Output of a DFT surrogate

Crystal & Space group & Case & Method & Remark & Result \\
\hline
FeHf15N8 & Imm2 & - & ML-DFT (r2SCAN) & - & elastic shear modulus 114 GPa \\
Cu & Fm-3m & dilute Ru solute & ML-DFT (r2SCAN) & - & dissolution energy from the elemental solute 1.1 eV \\
SnB2S4 & P2_1/c & - & ML-r2SCAN+rVV10 & - & hole effective mass 1.1 m0 \\
CaMgIrO4 & Pnma & - & ML-DFT (r2SCAN) & - & low-frequency dielectric constant 16 \\
ScBiO3(13-41) slab & R3c & - & ML-DFT (r2SCAN) & - & ionization potential (IP) 5.5 eV \\
amorphous SiO2/HfO2 with an oxide layer of Be & - & - & ML-DFT (r2SCAN) & a learned potential made the glass; this method failed a lab check; the HfO2 is largely crystalline & ΔV_th 0.05 V \\
nickel hexacyanoplatinate (NiPt(CN)6) & Fm-3m & (111) slab & ML-r2SCAN+rVV10 & - & ionization potential (IP) 7.3 eV \\
Li2ZnSiSe4 & Pmn2_1 & - & ML-r2SCAN+rVV10 & without LO-TO splitting & ω_max(Γ) 459 cm⁻¹ \\
BaSn0.5Ge0.5O3–CaSnO3 heterointerface on K0.5Ag0.5TaO3(001) & - & - & an ML model of a dielectric-dependent hybrid with spin–orbit coupling & this method failed a lab check & ΔE_c (CaSnO3 relative to BaSn0.5Ge0.5O3) 2.4 eV \\
CsRb2YNb2O8 & P-3m1 & - & ML-DFT (r2SCAN) & - & electron effective mass m* 1.0 m0 \\
K2BaPbBi2 & Pmc2_1 & - & ML-DFT (r2SCAN) & - & high-frequency dielectric constant 13 \\
SrCo(SO4)2 & R-3 & V_O migration, ion charge: -2, path: the easiest & ML-HSE06 on a learned potential's paths & - & migration energy 0.8 eV \\
strontium metaniobate (SrNb2O6) & Pbcn & (100) slab & ML-DFT (r2SCAN) & - & surface energy γ 1.0 J m⁻² \\
Ga4PAs3 & P-43m & interstitial As (As_i) & ML-hybrid DFT (HSE06) & further charges may be stable & acceptor ionization energy (0/-) 1.0 eV \\
AuIn2GaO5 & P6_3/mmc & interstitial Na atom (Na_i), optimal growth conditions for forming the defect & ML-r2SCAN with HSE06 band edges & further charges may be stable & formation energy with the Fermi level at midgap 2.4 eV \\
Sc(SO4)Cl(001) slab & C2/c & from the bulk band edges & ML-hybrid DFT (HSE06) & - & ionization potential (IP) 9.6 eV \\
amorphous Ge17Si5As29S49 & - & - & ML-hybrid DFT (HSE06) & a learned potential made the glass & predicted E_g (without band tails) 2.4 eV \\
LiCoBr2F & C2/m & - & ML-r2SCAN+U & - & ΔE_f -1.6 eV per atom \\
Sr10H7Br2BiO2 & P-1 & - & ML-r2SCAN+rVV10 & - & bulk modulus 33 GPa \\
ML BiOCl/PdTe2 interface & - & - & ML-r2SCAN+rVV10 with HSE06 band edges & this method failed a lab check & electron Schottky barrier 0.1 eV \\
film of Tc3Y on a-Al2O3 & - & - & ML-DFT (r2SCAN) & a learned potential made the glass; this method failed a lab check & eWF 3.5 eV \\
Tl4PbSi2Se6 & P2_12_12_1 & - & ML-r2SCAN+rVV10 & - & hole effective mass 1.2 m0 \\
ML WS2/NbC(100) interface & - & - & ML-r2SCAN+rVV10 with HSE06 band edges & this method failed a lab check & electron Schottky barrier 0.2 eV \\
amorphous Ge17Sb6Te66Se11 & - & - & an ML model of a learned potential & - & dens. 5.3 g/cm3 \\
film of crystalline HfAlC2 on a-Al2O3, with 7 interfacial O atoms per nm² & - & - & ML-DFT (r2SCAN) & a learned potential made the glass; this method failed a lab check & eWF 4.7 eV \\
Ba2(OH)2BrCl(01-12) slab & P3m1 & - & ML-DFT (r2SCAN) & - & surface energy γ 0.3 J m⁻² \\
NH4InI3 & Pmm2 & (010) surface & ML-RPBE & - & E_ads(H) from RPBE 0.7 eV \\
Ti12RhAl3(110) slab & P4/mmm & - & ML-DFT (r2SCAN) & - & surface energy γ 2.1 J m⁻² \\
Ti2IrBe(110) slab & Fm-3m & - & ML-DFT (r2SCAN) & - & surface energy γ 1.9 J m⁻² \\
Cs2GeSbP & P4_2/mcm & - & ML-r2SCAN+rVV10 & - & ΔE_f -0.4 eV per atom \\
Cs2GeF4 & Imma & - & ML-DFT (r2SCAN) & - & ΔE_f -2.7 eV per atom \\
CsNa2PS4(110) slab & I-42m & from the bulk band edges & ML-hybrid DFT (HSE06) & - & ionization potential (IP) 4.9 eV \\